{"formula": "Ta3Sn2", "sg": "P4/mbm", "xc": "ML-DFT (r2SCAN)", "Debye temperature [K]": 275}
{"formula": "Ca3Y8Zn2NiRh2", "sg": "P-3m1", "xc": "ML-DFT (r2SCAN)", "daylight through a 10 nm film [%]": 38.8}
{"formula": "NaLiCdHgF6", "sg": "R-3", "xc": "ML-r2SCAN+rVV10", "hole mass (in the ab plane) [m_e]": 6.2}
{"formula": "Fe5Rh3", "sg": "Cmmm", "case": "neutral rhodium-site vacancy, under rhodium-rich conditions", "xc": "ML-DFT (r2SCAN)", "unrelaxed formation energy [eV]": 2.55}
{"formula": "Ca2V2H24C17O14", "sg": "P-1", "xc": "ML-r2SCAN+rVV10", "estimated least direct gap slope with log volume [eV]": 0.42}
{"formula": "Ba2RuO2Se2", "sg": "C2/m", "xc": "ML-DFT (r2SCAN)", "elastic constant (C44) [GPa]": 31.4}
{"formula": "COF2", "sg": "R3", "xc": "ML-r2SCAN+rVV10 shifted to the HSE06 gap", "onset of direct absorption at 10 per μm [eV]": 9.72}
{"formula": "Sb4CuSrS2", "sg": "P2/m", "xc": "ML-DFT (r2SCAN)", "cohesive energy [eV/atom]": 3.27}